Estimates, from a fitted model

# ML-estimated band gap [eV]; ML-estimated dielectric constant; ML-estimated high-frequency dielectric constant; ML-estimated atomic volume Ω [Å³]
K2NaVCl6: 2.56, 6.4, 2.78, 25.3
NiPd3O4: 0.98, 12.4, 9.1, 11.24
AsK0.84Na0.16Se2: 1.91, 12.9, 5.9, 29.2
Ba0.6Sr0.4Te2P4: 1.18, 16.8, 10.5, 26.5
RbDyHgS3: 3.05, 13.1, 5.2, 26.4
MgS0.35Te0.65 (space group Pnma): 3.47, 7.6, 4.68, 28.9
OsRbSe: 0.79, 8.8, 6.2, 27.0
MgO7Si2Zn2: 6.04, 7.3, 2.64, 12.05
RbHgPSe3: 2.10, 10.5, 5.7, 29.9
Ga0.9In0.1P: 2.24, 11.3, 9.1, 20.8
K3Eu3H5SN4: 1.66, 10.0, 4.34, 17.18
Sr2HoTaO6: 4.62, 24.8, 4.01, 14.06
K2ReBr5.69Cl0.31: 1.93, 7.8, 3.72, 31.4
RbBi0.5La0.5Se2 (space group R-3m): 1.41, 26.0, 7.2, 32.8
K2SBr6: 2.07, 9.0, 4.65, 30.6
VCuO2: 1.76, 12.5, 7.2, 10.87
NaSc6InW5O26: 3.97, 21.5, 4.53, 11.91
DySrPO: 1.91, 18.3, 6.4, 20.8
In0.92Sn0.08S: 1.64, 22.9, 8.4, 23.7
TlCu2BiS3: 0.95, 32.0, 11.4, 21.6
Ir6Ga32S21 (space group P31m): 1.93, 16.1, 9.1, 18.75
Yb2CdTe4: 1.14, 13.7, 8.3, 33.6
AgErGeSe4: 1.67, 13.5, 7.7, 24.7
CsCu4O3: 1.75, 7.9, 4.85, 18.41
Cl3Se2NO11: 3.85, 5.8, 2.93, 17.04
Fe0.6Pd0.4Cl2: 2.64, 5.7, 4.14, 22.5
Zn3P0.8N1.2 (space group Ia-3): 1.04, 18.6, 10.0, 13.76
K0.05Li0.95GdSe2: 2.72, 17.2, 6.1, 24.0
Mn8Sn4S15: 1.65, 18.0, 7.3, 20.2
SrK6S4 (space group Pnna): 2.86, 7.6, 3.23, 31.6
Sm0.6Gd0.4RhO3: 1.62, 15.9, 6.8, 11.81
Ge3As1.56P1.44Ir: 0.93, 21.4, 16.7, 18.30